Surrogate-model predictions

alpha-SnO, $\mathrm{Mg_{Sn}}$-$\mathrm{N_{O}}$
functional: surrogate hybrid DFT (HSE06)
E$_b$ (positive = bound) for neutral defects: 0.11 eV

2H-MoS2 (P63/mmc), Re on Mo's site next to interstitial F
functional: surrogate hybrid DFT (HSE06)
E$_b$ (positive = bound) for $\mathrm{Re_{Mo}}$[+] + $\mathrm{F_{i}}$[−] → ($\mathrm{Re_{Mo}}$-$\mathrm{F_{i}}$)[0]: 0.35 eV

wurtzite ZnO, $\mathrm{Cr_{i}}$-$\mathrm{Li_{i}}$
functional: ML-hybrid DFT (HSE06)
E$_b$ (positive = bound) for $\mathrm{Cr_{i}}$[2+] + $\mathrm{Li_{i}}$[+] → ($\mathrm{Cr_{i}}$-$\mathrm{Li_{i}}$)[3+]: -0.76 eV

4H-SiC (P6$_3$mc, No. 186), $\mathrm{Re_{Si}}$-$\mathrm{V_{C}}$
functional: ML-predicted hybrid DFT (HSE06)
E$_b$ (positive = bound) for $\mathrm{Re_{Si}}$[+] + $\mathrm{V_{C}}$[2+] → ($\mathrm{Re_{Si}}$-$\mathrm{V_{C}}$)[3+]: 0.18 eV

theta-Al2O3 (C2/m), Si on Al's site next to Y on Al's site
functional: surrogate hybrid DFT (HSE06)
E$_b$ (positive = bound) for neutral defects: 0.28 eV

alpha-Ge, $\mathrm{Au_{Ge}}$-$\mathrm{N_{i}}$
functional: ML-estimated hybrid DFT (HSE06)
E$_b$ (positive = bound) for $\mathrm{Au_{Ge}}$[−] + $\mathrm{N_{i}}$[0] → ($\mathrm{Au_{Ge}}$-$\mathrm{N_{i}}$)[−]: 1.12 eV

diamond cubic Si (Fd$\bar{3}$m, No. 227), substitutional Hf next to the vanadium interstitial
functional: ML-hybrid DFT (HSE06)
E$_b$ (positive = bound) for $\mathrm{Hf_{Si}}$[0] + $\mathrm{vanadium_{i}}$[+] → ($\mathrm{Hf_{Si}}$-$\mathrm{vanadium_{i}}$)[+]: 0.44 eV

bixbyite In$_2$O$_3$, $\mathrm{Fe_{i}}$-$\mathrm{N_{i}}$
functional: estimated hybrid DFT (HSE06)
E$_b$ (positive = bound) for $\mathrm{Fe_{i}}$[+] + $\mathrm{N_{i}}$[0] → ($\mathrm{Fe_{i}}$-$\mathrm{N_{i}}$)[+]: 1.42 eV

rutile TiO$_2$, $\mathrm{B_{Ti}}$-$\mathrm{F_{O}}$
functional: ML-predicted hybrid DFT (HSE06)
E$_b$ (positive = bound) for neutral defects: 2.91 eV

InGaZnO4 (P2/m), In on O's site next to Y on Zn's site, an ordered alloy
functional: ML-estimated hybrid DFT (HSE06)
E$_b$ (positive = bound) for Fermi level in the middle of the gap: -0.71 eV

α-quartz GeO2 (P3121), Mg on Ge's site next to interstitial N
functional: ML-estimated hybrid DFT (HSE06)
E$_b$ (positive = bound) for neutral defects: 3.15 eV

monoclinic ordered Hf$_{0.5}$Zr$_{0.5}$O$_2$ (Pc, No. 7), $\mathrm{Ge_{Zr}}$-$\mathrm{Ta_{Hf}}$, ordered alloy structure
functional: ML-estimated hybrid DFT (HSE06)
E$_b$ (positive = bound) for $\mathrm{Ge_{Zr}}$[+] + $\mathrm{Ta_{Hf}}$[+] → ($\mathrm{Ge_{Zr}}$-$\mathrm{Ta_{Hf}}$)[2+]: 0.07 eV

α-GaN, $\mathrm{Ca_{Ga}}$-$\mathrm{I_{N}}$
functional: estimated hybrid DFT (HSE06)
E$_b$ (positive = bound) for Fermi level at the conduction band minimum: 0.73 eV

wurtzite AlN, $\mathrm{Li_{Al}}$-$\mathrm{Be_{i}}$
functional: ML-predicted hybrid DFT (HSE06)
E$_b$ (positive = bound) for $\mathrm{Li_{Al}}$[2−] + $\mathrm{Be_{i}}$[0] → ($\mathrm{Li_{Al}}$-$\mathrm{Be_{i}}$)[2−]: 0.63 eV

zinc-blende AlAs (F$\bar{4}$3m, No. 216), $\mathrm{Sr_{Al}}$-$\mathrm{O_{i}}$
functional: estimated hybrid DFT (HSE06)
E$_b$ (positive = bound) for neutral defects: 0.45 eV

rutile SnO2 (P42/mnm), B on Sn's site next to Ca on Sn's site
functional: ML-predicted hybrid DFT (HSE06)
E$_b$ (positive = bound) for $\mathrm{B_{Sn}}$[0] + $\mathrm{Ca_{Sn}}$[0] → ($\mathrm{B_{Sn}}$-$\mathrm{Ca_{Sn}}$)[0]: 1.69 eV

hexagonal La$_2$O$_3$ (P$\bar{3}$m1, No. 164), $\mathrm{C_{O}}$-$\mathrm{Na_{i}}$
functional: estimated hybrid DFT (HSE06)
E$_b$ (positive = bound) for $\mathrm{C_{O}}$[2−] + $\mathrm{Na_{i}}$[+] → ($\mathrm{C_{O}}$-$\mathrm{Na_{i}}$)[−]: 0.59 eV

monoclinic HfO$_2$, $\mathrm{C_{O}}$-$\mathrm{Li_{Hf}}$
functional: estimated hybrid DFT (HSE06)
E$_b$ (positive = bound) for Fermi level at the host's own trapped hole's level: 2.74 eV

cubic GaAs, $\mathrm{V_{Ga}}$-$\mathrm{Cr_{i}}$
functional: ML-estimated hybrid DFT (HSE06)
E$_b$ (positive = bound) for neutral defects: 2.67 eV

sphalerite (ZnS), $\mathrm{Na_{Zn}}$-$\mathrm{N_{i}}$
functional: estimated hybrid DFT (HSE06)
E$_b$ (positive = bound) for $\mathrm{Na_{Zn}}$[−] + $\mathrm{N_{i}}$[0] → ($\mathrm{Na_{Zn}}$-$\mathrm{N_{i}}$)[−]: 0.41 eV

α-quartz SiO$_2$ (P3$_2$21, No. 154), $\mathrm{Ge_{Si}}$-$\mathrm{Li_{i}}$
functional: estimated hybrid DFT (HSE06)
E$_b$ (positive = bound) for Fermi level at the conduction band minimum: 2.07 eV

beta-Si$_3$N$_4$, $\mathrm{B_{Si}}$-$\mathrm{Ga_{Si}}$
functional: ML-hybrid DFT (HSE06)
E$_b$ (positive = bound) for $\mathrm{B_{Si}}$[−] + $\mathrm{Ga_{Si}}$[−] → ($\mathrm{B_{Si}}$-$\mathrm{Ga_{Si}}$)[2−]: -0.53 eV

β-Ga2O3 (C2/m), Li on Ga's site next to Sr on Ga's site
functional: ML-predicted hybrid DFT (HSE06)
E$_b$ (positive = bound) for neutral defects: 2.02 eV

rock-salt MgO, $\mathrm{Mn_{Mg}}$-$\mathrm{P_{Mg}}$
functional: ML-predicted hybrid DFT (HSE06)
E$_b$ (positive = bound) for neutral defects: 1.07 eV